# ML estimates for real and hypothetical materials

compound; space group; functional; electron effective mass [electron masses]
KInSnO3; P21/m; ML-r2SCAN+rVV10; 0.53
monoclinic LiPr2SbO6; P21/c; ML-r2SCAN meta-GGA; 0.99
triclinic CaTi(BiO3)2; P-1; ML-r2SCAN meta-GGA; 0.98
Cs2B12I12; R-3; ML-r2SCAN+rVV10; 0.91
orthorhombic NaNdGa4S8; Fddd; ML-r2SCAN meta-GGA; 0.58
Li4Sn9Ge3Bi4Te20; R3m; ML-r2SCAN meta-GGA; 0.30
trigonal SbBSeS3; P3; ML-r2SCAN, without spin-orbit coupling, over all directions; 0.69
tetragonal Cs3CoCl7; P4/mbm; ML-r2SCAN+U+rVV10; 7.8
triclinic C8H24AsGaSi2; P-1; ML-r2SCAN+rVV10; 0.77
cubic CaCo3(P2O7)2; P213; ML-r2SCAN+U; 46
rhombohedral HfSb(PO4)3; R3c; ML-r2SCAN meta-GGA; 0.68
orthorhombic Tl2MoF6; Immm; ML-r2SCAN+U; 8.7
trigonal CsGaZrBr6; P-31c; ML-r2SCAN+rVV10; 10.8
cubic K2LiCeCl6; Fm-3m; ML-r2SCAN+U; 30
tetragonal Rb2PICl6; I4/mmm; ML-r2SCAN+rVV10; 0.53
Li2Ag2TiS4; I-42m; ML-r2SCAN meta-GGA; 2.27
La2Hf2O7; Fd-3m; ML-r2SCAN meta-GGA; 2.51
NaLi7PoTe3; P63/m; ML-r2SCAN+rVV10; 0.36
trigonal Sr3MnSn2O9; P-3m1; ML-r2SCAN+U; 0.70
Hg3Cd5As4Br4; Pmm2; ML-r2SCAN+rVV10; 0.145
rhombohedral Ba4Sr2Sn9S24; R-3m; ML-HSE06 with spin-orbit coupling where it matters, over all directions; 0.35
monoclinic KNbTlO3F; P2/m; ML-r2SCAN meta-GGA; 1.01
triclinic CsRbLaInO6; P-1; ML-r2SCAN+U; 0.93
orthorhombic CsCeMnSe3; Cmcm; ML-r2SCAN+rVV10; 9.3
monoclinic C12H15NO8S; P21; ML-r2SCAN+rVV10; 7.7
monoclinic K2H2Se; C2/c; ML-r2SCAN meta-GGA; 0.63
monoclinic C14H16B2FeO4; C2/m; ML-r2SCAN+rVV10; 7.2
tetragonal SrAc2H4Te2; I4/mmm; ML-r2SCAN, without spin-orbit coupling, over all directions; 0.48
monoclinic TlTaO(I2O7); P21/c; ML-r2SCAN meta-GGA; 1.79
rhombohedral Sr2Sc2O5; R-3m; ML-r2SCAN+rVV10; 0.97
triclinic Be3B7N7Te3; P1; ML-r2SCAN meta-GGA; 0.58
monoclinic Rb2ScAlS4; C2; ML-r2SCAN+rVV10; 1.85